formula, method, remark, work of separation W_sep without relaxation [J m⁻²]
Nb3Fe on amorphous HfSiO4 with 4.5 O/nm² between them, ML-r2SCAN, a learned potential made the glass, 1.9
crystalline NbZrN2 in contact with amorphous Al2O3, ML-r2SCAN, a learned potential made the glass, 1.2
largely disordered NiIr on amorphous Al2O3, ML-r2SCAN, a learned potential made the glass, 1.6
"crystalline Ta3VN4 in contact with amorphous ZrO2, with 7 O/nm² at the interface", ML-r2SCAN, a learned potential made the glass, 4.3
Mo3Si on amorphous HfSiO4, ML-r2SCAN, a learned potential made the glass, 1.3
Ga3Y in contact with amorphous Al2O3, ML-r2SCAN, a learned potential made the glass, 1.5
Ga3V in contact with amorphous SiO2, ML-r2SCAN, a learned potential made the glass, 0.1
La3Y on amorphous Al2O3, ML-r2SCAN, a learned potential made the glass, 3.4
crystalline Pb3Al in contact with amorphous ZrO2, ML-r2SCAN, a learned potential made the glass, 0.9
Mo3Lu in contact with amorphous HfO2, ML-r2SCAN, a learned potential made the glass, 3.3
largely disordered Y3Re in contact with amorphous ZrO2, ML-r2SCAN, a learned potential made the glass, 4.8
AlNb in contact with amorphous HfSiO4, ML-r2SCAN, a learned potential made the glass, 1.2
Be3Nb on amorphous HfSiO4, ML-r2SCAN, a learned potential made the glass, 2.3
CoNb on amorphous HfO2 with 4.5 O/nm² between them, ML-r2SCAN, a learned potential made the glass, 3.3
crystalline Be3Zn in contact with amorphous ZrO2, ML-r2SCAN, a learned potential made the glass, 2.7
Zr3Ta in contact with amorphous ZrO2, ML-r2SCAN, a learned potential made the glass, 4.2
HfV in contact with amorphous HfSiO4, ML-r2SCAN, a learned potential made the glass, 2.9
crystalline ZrPd on amorphous Al2O3, ML-r2SCAN, a learned potential made the glass, 3.3
largely disordered BaLa on amorphous Al2O3, ML-r2SCAN, a learned potential made the glass, 3.1
CaLa on amorphous Al2O3, ML-r2SCAN, a learned potential made the glass, 3.0
Na in contact with amorphous Al2O3, ML-r2SCAN, a learned potential made the glass, 1.5
crystalline NbVC2 in contact with amorphous Al2O3, ML-r2SCAN, a learned potential made the glass, 1.0
BaW in contact with amorphous HfO2, ML-r2SCAN, a learned potential made the glass, 2.3
CoGa in contact with amorphous ZrO2, ML-r2SCAN, a learned potential made the glass, 1.0